Surrogate-model predictions

We ran ML-estimated HSE06 on a pair made of Se incorporated on the O sublattice and Nb incorporated on the Hf sublattice in monoclinic HfO₂ (space group #14) and found that its Eb (isolated defects minus complex) for neutral pair from neutral constituents is 0.41 eV.
We ran estimated HSE06 on a pair made of an O vacancy and Zn incorporated on the In sublattice in bixbyite In₂O₃ (space group #206) and found that its Eb (isolated defects minus complex) for Zn_In⁻¹ + V_O⁺² -> (Zn_In-V_O)⁺¹ is 1.44 eV.
We ran estimated HSE06 on a pair made of Y incorporated on the Ga sublattice and Sc incorporated on the Ga sublattice in alpha-GaN and found that its Eb (isolated defects minus complex) for Sc_Ga⁰ + Y_Ga⁰ -> (Sc_Ga-Y_Ga)⁰ is 0 eV.
When a pair made of a Li interstitial defect and Ta incorporated on the Ga sublattice in beta-Ga₂O₃ is calculated with ML-estimated HSE06, the Eb (isolated defects minus complex) for Ta_Ga⁺² + Liᵢ⁺¹ -> (Ta_Ga-Liᵢ)⁺³ is -0.7 eV.